amorphous Sb25Se57Te18 / ML-r²SCAN with HSE06's shift (remark: a learned potential made the glass; this method failed a lab check) / estimated optical gap E_opt from Tauc extrapolation: 0.94 eV
Ta4La3Se3Cl3O22 in C2/m / ML-DFT-r2SCAN / shear modulus: 33.8 GPa
Ra2GeS4 in Pnma / ML-DFT-r2SCAN / high-frequency dielectric constant ε_∞: 4.80
amorphous La38Si35Ti27 oxide / ML-r²SCAN with HSE06's shift (remark: a learned potential made the glass; this method failed a lab check) / estimated optical gap E_opt from Tauc extrapolation: 4.59 eV
HfTi4Ga2Ag2C2 in Cmcm / ML-DFT-r2SCAN / resistivity ρ at 300 K: 46 μΩ-cm
Y2GaPdAs2 in Pmmn, (120) surface / ML-DFT-r2SCAN / E_vac − E_F: 3.89 eV
CoNdGe in P4/nmm / ML-DFT-r2SCAN / resistivity ρ at 300 K: 64 μΩ-cm
Zr6Y2CaN9 in R-3m / ML-DFT-r2SCAN / shear modulus: 158 GPa
Co3PdN in Pm-3m / ML-DFT-r2SCAN / shear modulus: 97 GPa
U2RbO5F in P4/mmm / ML-r²SCAN+U / conduction-band effective mass: 4.7 m_e
PtIn2/GaAs (100) Schottky junction / ML-DFT-r2SCAN / interfacial energy σ: 0.99 J/m^2
AgNbO3–KNbO3 heterointerface grown on SrZr0.5Hf0.5O3(001) / an ML model of a dielectric-dependent hybrid with spin–orbit coupling (remark: this method failed a lab check) / electron barrier from AgNbO3 into KNbO3: 0.02 eV
Au12Cu4InHf7 in C2/m / ML-DFT-r2SCAN / ω_p: 3.09 eV
NaLiBi2Se4 in P2/m / ML-DFT-r2SCAN / high-frequency dielectric constant ε_∞: 10.6
zircon-type hafnium silicate, Dy_Hf defect / ML-PBE0 (remark: further charges may be stable; 4f levels left out) / (0/1-) defect level above the top of the valence band: 0.77 eV
LaTe/InP (100) Schottky junction / ML-r²SCAN with HSE06 band edges (remark: this method failed a lab check) / n-type Schottky barrier: 0.21 eV
CuMgP in P63mc, Va_Mg defect, growth conditions most conducive to defect formation / ML-r²SCAN with HSE06 band edges (remark: further charges may be stable) / formation energy with the Fermi level at midgap: -0.15 eV
CaNb2O6 in Pa-3, (210) facet, from the bulk band edges / ML-DFT-HSE06 / ionization potential: 8.34 eV
Rb21Tl7CuI29 in Cmcm, (100) surface / ML-DFT-r2SCAN / γ_surf: 0.11 J/m^2
a-SiO2/a-HfO2 interface with Dy–Tl oxide interlayer (cation ratio 50:50) / ML-DFT-r2SCAN (remark: a learned potential made the glass; this method failed a lab check; the HfO2 is largely crystalline) / threshold voltage shift: -0.796 V
Sr2PdPt in Immm / ML-DFT-r2SCAN / enthalpy of formation: -0.70 eV/atom
ScLaSr2O5 in Cm, absolute temperature 300 K / ML-DFT-r2SCAN / monoisotopic lattice thermal conductivity: 2.32 W m⁻¹ K⁻¹
Ni3AlGe2 in P6/mmm, (0001) surface / ML-RPBE / energy of adsorption of CO (GGA-RPBE): -1.15 eV
RuCoO4 in P21/c / ML-r²SCAN+U / enthalpy of formation: -1.17 eV/atom